Estimated by a model fitted to DFT

We ran surrogate r²SCAN+rVV10 on a P63/mmc MoSe2 (0001)/Fm-3m RbBr (100) junction and found that its work of separation is 0.24 J/m2.

When P6/mmm YSi2(11-20) on R-3m Pt2Te3(0001) is calculated with surrogate r²SCAN+rVV10, the work of separation is 0.74 J/m2.

When I4/m Nb5Se4(100) on Pmc21 ScAlN2(010) [wurtzite (10-10)] is calculated with surrogate r²SCAN+rVV10 (remark: this method failed a lab check: work of separation), the work of separation is 1.15 J/m2.

We ran surrogate r²SCAN+rVV10 on an I4/mmm Pt2Si (112)/I41/amd Mg2NF (101) junction (remark: this method failed a lab check: work of separation) and found that its work of separation is 1.4 J/m2.

We ran surrogate r²SCAN+rVV10 on a Fm-3m Au (110)/F-43m GaAs (111)B junction (remark: this method failed a lab check: work of separation) and found that its work of separation is 1.91 J/m2.

We ran surrogate r²SCAN+rVV10 on Pt (001) in contact with B-terminated MgB2 (0001) (remark: this method has passed no lab check, and failed one on pairs that react) and found that its work of separation is 4.9 J/m2.

We ran surrogate r²SCAN+rVV10 on P63/mmc VP(10-10) on 6H SiC(10-10) (remark: this method failed a lab check: work of separation) and found that its work of separation is 2.34 J/m2.

We ran surrogate r²SCAN+rVV10 on a P4/mmm NbRu (101)/C2/m Pt3Si (11-1) junction and found that its work of separation is 4.41 J/m2.